Output of a DFT surrogate for known or invented materials (not first-principles results)

Formula  Symmetry  System  Theory  Result
PtTi$_{3}$C  Cmcm  -  ML-r2SCAN  estimated band gap 0.00 eV
Mg dissolved in Co at 600 K  -  -  ML-r2SCAN  free energy of segregation to grain boundaries -0.53 eV
Ba$_{2}$Nb$_{3}$H$_{2}$PbAu$_{3}$  P$\bar{4}$2m  neutral Ba vacancy defect (Vac$_{Ba}$), Ba-rich conditions  ML-r2SCAN  defect formation energy 3.31 eV
Mg5ZrAg4  P4/mmm  -  ML-r2SCAN  plasma frequency 5.53 eV